Pnma CaZrO3(001) on Pcca BiGaO3(100), fit 3 | ML-r2SCAN+rVV10 with HSE06 band edges | VBM of the film relative to the substrate: -0.88 eV
C13H18N2O in P21, at 300 K | ML-r²SCAN | phonon thermal conductivity of the isotopically pure crystal: 1.45 W m-1 K-1
I41/amd MoB(001) on F-43m GaP(100) | ML-r2SCAN+rVV10 with HSE06 band edges (remark: this method failed a lab check) | electron Schottky barrier: 1.49 eV
amorphous Si0.49Al0.29Y0.22O0.698N0.698 | ML-r2SCAN+rVV10 (remark: a learned potential made the glass) | density (d): 3.56 g/cm³
P-3m1 Co2AlSi2(01-11) on P-4m2 InGaP2(112) [zincblende (110)] | ML-r2SCAN+rVV10 (remark: this method failed a lab check) | work per unit area to separate the interface into two free surfaces: 1.52 J m⁻²
NaCoAs in P3m1 | ML-r²SCAN (remark: without LO-TO splitting) | top zone-centre optical mode: 263 cm-1
HfIr3B(310) slab in Pm-3m, no. 221 | ML-r²SCAN | surface energy γ: 2.36 J m⁻²
amorphous Si15Sb37Te48 | ML-r2SCAN+rVV10 (remark: a learned potential made the glass) | formation energy relative to the pure elements: 0.05 eV per atom
CsCdInI6 in P-1, no. 2 | ML-HSE | predicted bandgap energy: 2.91 eV
Rb2AgTaS4 in Fddd, Ta on Ag's site | ML-r2SCAN+rVV10 with HSE06 band edges (remark: further charges may be stable) | trap level E_t − E_v (0/−1): 3.23 eV
β-Al0.25In0.25Ga1.5O3/β-Al1.25Ga0.75O3 on β-Al0.5Ga1.5O3(010) | an ML model of a dielectric-dependent hybrid with spin–orbit coupling (remark: this method failed a lab check) | CBM of the second layer relative to the first layer: 1.37 eV
SrVO3 on BP(110) | ML-r²SCAN | interface energy: -0.17 J m⁻²
MgSnS3 in Cm, no. 8 | ML-r2SCAN+D4 | enthalpy of formation: -0.92 eV per atom
junction between NaTaO3 and CaSnO3, (001) orientation, at the in-plane lattice constant of NaNbO3 | an ML model of a dielectric-dependent hybrid with spin–orbit coupling (remark: this method failed a lab check) | CBM of the second layer relative to the first layer: 0.40 eV
perovskite GdScO3(110) on orthorhombic Si2N2O(100) | ML-r2SCAN+rVV10 with HSE06 band edges (remark: 4f levels left out) | VBM of the film relative to the substrate: 0.02 eV
CsRbSnGeTe4 in P21/c, temperature: 300 | ML-r2SCAN+rVV10 | average LTC at 300 K excluding isotope scattering, from r2SCAN Boltzmann transport calculations: 0.244 W m-1 K-1